Surrogate-model predictions

| Crystal | Theory | Remark | Ideal work of separation [J/m²] |
|---|---|---|---|
| lead(100) on ScPdSb(110) | surrogate r2SCAN+rVV10 | this method failed a lab check: work of separation | 1.3 |
| Fd-3m Y2Ti2O7(110) on Cmcm Sr2Ta2O7(010) | surrogate r2SCAN+rVV10 | - | 1 |
| tetragonal yttrium disilicide (103) on HoRh(100) | surrogate r2SCAN+rVV10 | - | 3.8 |
| Im-3m W(110) on R-3m KPrS2(10-14) | surrogate r2SCAN+rVV10 | this method failed a lab check: work of separation | 1.3 |
| nickel monosilicide (111) on copper monotelluride (001) | surrogate r2SCAN+rVV10 | - | 1.2 |
| Ta₃B₂(111) on palladium monotelluride (101̄0) | surrogate r2SCAN+rVV10 | - | 2.7 |
| Y₂BiO₂(001) on magnesium(0001) | surrogate r2SCAN+rVV10 | - | 1.7 |
| B-terminated niobium diboride (0001) with a chromium(110) overlayer | surrogate r2SCAN+rVV10 | this method has passed no lab check, and failed one on pairs that react | 4.9 |
| hafnium disilicide (010) on platinum(II) sulfide (110) | surrogate r2SCAN+rVV10 | this method failed a lab check: work of separation | 3.4 |
| Co₂MnSi(111) on lead(100) | surrogate r2SCAN+rVV10 | - | 2.4 |
| hexagonal gallium nitride (101̄0) on Sr₃P₂O₈(0001) | surrogate r2SCAN+rVV10 | - | 0.9 |
| zirconium monosilicide (010) on Ba₄Sb₂O(001) | surrogate r2SCAN+rVV10 | this method failed a lab check: work of separation | 1 |
| nickel carbide (101̄4) on scandium monogermanide (111) | surrogate r2SCAN+rVV10 | - | 3.3 |
| LuPd(110) on silver(111) | surrogate r2SCAN+rVV10 | - | 2.3 |
| lanthanum tristannide (111) on thorium dioxide (111) | surrogate r2SCAN+rVV10 | this method failed a lab check: work of separation | 0.9 |
| Bi₃Se₄(0001) on indium arsenide (110) | surrogate r2SCAN+rVV10 | this method failed a lab check: work of separation | 0.2 |